palladium mercury antimonide (Pd6Hg2Sb) (Cmmm, #65)
functional: ML-r2SCAN meta-GGA
imaginary part of the dielectric function at 633 nm: 16.8

CrTcO4 (C2/m)
functional: ML-r2SCAN+U
imaginary part of the dielectric function at 633 nm: 6.9

Pd5Pt2Ga intermetallic (Pbam, #55)
functional: ML-r2SCAN meta-GGA
imaginary part of the dielectric function at 633 nm: 20.1

MnCoPdGa intermetallic (F-43m, #216)
functional: ML-r2SCAN meta-GGA
imaginary part of the dielectric function at 633 nm: 20.1

La2CuZn3 intermetallic (Pmm2, #25)
functional: ML-r2SCAN meta-GGA
imaginary part of the dielectric function at 633 nm: 13.0

calcium lanthanum oxide (CaLaO2) (I41/amd, #141)
functional: ML-r2SCAN meta-GGA
imaginary part of the dielectric function at 633 nm: 1.2

Ba2Y15Cd5Au7 intermetallic (P2/m, #10)
functional: ML-r2SCAN meta-GGA
imaginary part of the dielectric function at 633 nm: 13.6

Nb2CuZn5 intermetallic (P4/mmm, #123)
functional: ML-r2SCAN meta-GGA
imaginary part of the dielectric function at 633 nm: 13.5